Formula	Space group	System	Theory	IP [eV]
Ca4 Ni2 O7	Cmce	(010) surface, from the bulk band edges	ML-HSE	4.45